Task: estimate the ML-DFT-r2SCAN result for Nb₆SnSb (Pm-3, no. 200).
Answer: bulk resistivity at room temperature 107 μΩ-cm